Estimates only: a machine-learned model predicted what each named method would give, and no value below is a calculation or measurement. Some random noise has been added.

This section concerns the As_Si-In_Ge complex in zincblende SiGe (F-43m, long-range-ordered alloy), whose binding energy (neutral defects, positive if bound) in estimated HSE06 hybrid DFT is 1.8 eV.
The estimated r2SCAN+rVV10 number for the work of separation (relaxed, with the impurity staying on whichever surface gives the lower energy) of Au(111) deposited over a sheet density of 6.7e14 hydrogen atoms per cm² on C49-structured TiSi2(001) (remark: this method has passed no lab check, and failed one on pairs that react) is 1.59 J m⁻².
Q: What is the estimated r2SCAN meta-GGA segregation energy (negative when the best interface site is more stable than a site inside the semiconductor) for a single sulfur atom replacing Si at the interface of Si(110) with an overlayer of VGe2 (remark: an idealized interface)? A: -3.30 eV.
Property: E_b (energy cost of separating the pair) for neutral defects; system: the copper–lanthanum complex (Cu_Ge–La_Ge) in zinc-blende Si0.5Ge0.5 (modeled as an ordered alloy); estimated HSE06 hybrid DFT value: 1.3 eV.
In the case of an extra vanadium atom between lattice sites at the interface between a-Al0.6Nd0.4O1.5 and Si(100) (remark: an idealized interface; a learned potential made the glass), the interface segregation energy from estimated r2SCAN meta-GGA is about -0.38 eV.
[estimated r2SCAN meta-GGA] The solute segregation energy (energy with the dopant at its preferred interface site less that with it in the semiconductor) for the ruthenium interstitial at the Ge(111) face beneath a layer of YIn3 (remark: an idealized interface) is -2.6 eV.
Question: For one sodium atom in an interstitial position in the interfacial region of a-Zr0.9Al0.1O1.95/Si(100) (remark: an idealized interface; a learned potential made the glass), what is the interfacial segregation energy in estimated r2SCAN meta-GGA? Answer: -2.88 eV.
According to estimated r2SCAN+rVV10, the separation energy per unit area (after relaxation, impurity kept on the side that minimizes the energy) for an overlayer of Ga(010) on polar orthorhombic hafnia-structured ZrO2(110) with nitrogen at 0.17 monolayer coverage at the buried interface (remark: this method failed a lab check: a work of adhesion's change between two substrates) equals 1.16 J m⁻².
We consider a-Al2Si2O7 on Ge(100) with carbon on a host lattice site at the interface (remark: an idealized interface; a learned potential made the glass), for which the estimated r2SCAN meta-GGA best-site segregation energy is -0.1 eV.
Density functional theory with estimated r2SCAN meta-GGA puts the segregation energy (best interface site versus semiconductor bulk, negative values favour pile-up) for one tin atom in place of a host Si atom at the interface of Si(111) with an overlayer of CuGa2 (remark: an idealized interface) at -0.5 eV.
[estimated HSE06 hybrid DFT] The binding energy (positive if they attract) (between neutral defects) for a substitutional Cl atom adjacent to a substitutional Zr atom in elemental silicon-I is 2.45 eV.
